Properties predicted by machine learning for known or invented materials.

ML-r²SCAN and r²SCAN+rVV10 run on EuF12Sb2 [C2] finished: optical dielectric constant = 2.39
ML-HSE06 run on ErO11PbRb4V2Y [I-4m2] finished: optical dielectric constant = 3.54
ML-r²SCAN run on BaIrAgH6 [F-43m] finished: optical dielectric constant = 4.45
ML-HSE06 run on As4Ni2O14Si [C2/c] finished: optical dielectric constant = 3.04
ML-r²SCAN run on Ag2FeS4Si [Pc] finished: high-frequency dielectric constant ε∞ (r2SCAN) = 6.61
ML-HSE06 run on LaZr3N5 [Cmcm] finished: optical dielectric constant = 9.1
ML-r²SCAN run on H16C17N3ClO6 [Pmn2_1] finished: optical dielectric constant = 2.99
ML-r²SCAN run on AgO5SiTa [C2/c] finished: optical dielectric constant = 4.08
ML-r²SCAN run on Cs2Ni4Au3F24 (cesium nickel gold fluoride) [P-1] finished: optical dielectric constant = 3.41
ML-r²SCAN run on Fe2VAl intermetallic [Fm-3m] finished: high-frequency dielectric constant ε∞ (r2SCAN) = 31.4
ML-HSE06 run on Li2MnCl4 [Cmmm] finished: optical dielectric constant = 2.94
ML-r²SCAN+U and HSE06 run on CoTa4O10 [P-1] finished: optical dielectric constant = 6.02
ML-r²SCAN run on LaTa2TiN6 [P1] finished: high-frequency dielectric constant ε∞ (r2SCAN) = 10.5
ML-r²SCAN and r²SCAN+rVV10 run on MgSnAs2 (magnesium tin arsenide) [P-4m2] finished: optical dielectric constant = 10.2
ML-r²SCAN run on Tb2Zr2O7 [P-1] finished: optical dielectric constant = 4.26
ML-r²SCAN run on Ac2PtO4 [Cmce] finished: optical dielectric constant = 5.87
ML-r²SCAN run on Cu2NaO9P2Sb [Cmcm] finished: high-frequency dielectric constant ε∞ (r2SCAN) = 3.73
ML-r²SCAN run on CsLi2Sb (cesium lithium antimonide) [Fm-3m] finished: high-frequency dielectric constant ε∞ (r2SCAN) = 6.44
ML-r²SCAN run on Ba3SmH9 [P3m1] finished: high-frequency dielectric constant ε∞ (r2SCAN) = 4.38
ML-r²SCAN run on Ca7V3N9 (calcium vanadium nitride) [P-1] finished: optical dielectric constant = 6.96
ML-HSE06 run on NOTe2Y3 [P-1] finished: optical dielectric constant = 6.71
ML-HSE06 run on thulium gallium garnet (Ga5O12Tm3) finished: optical dielectric constant = 3.66
ML-r²SCANh run on O4TeTi [Pnna] finished: optical dielectric constant = 5.25
ML-r²SCANh run on Al5Ge2HN12 [Pnn2] finished: optical dielectric constant = 4.04
ML-r²SCAN and r²SCAN+rVV10 run on Cd4SSe3 [P2/c] finished: optical dielectric constant = 8.6
ML-r²SCAN run on ScFeO3 (scandium iron oxide) [Pnma] finished: high-frequency dielectric constant ε∞ (r2SCAN) = 6.18
ML-r²SCAN and HSE06 run on Cl3F3Fr2Ir [P222_1] finished: optical dielectric constant = 2.70
ML-HSE06 run on BaZrGe2O7 [C2] finished: optical dielectric constant = 3.35
ML-HSE06 run on Cs3V5In3F27 (cesium vanadium indium fluoride) [P3m1] finished: optical dielectric constant = 2.27
ML-r²SCAN run on Y11Ga20VO48 (yttrium gallium vanadium oxide) [C2] finished: high-frequency dielectric constant ε∞ (r2SCAN) = 3.88
ML-r²SCAN run on SrSnAs2 [I-42d] finished: high-frequency dielectric constant ε∞ (r2SCAN) = 10.5
ML-HSE06 run on Lu2Mg3O6 (lutetium magnesium oxide) [C2/m] finished: optical dielectric constant = 3.34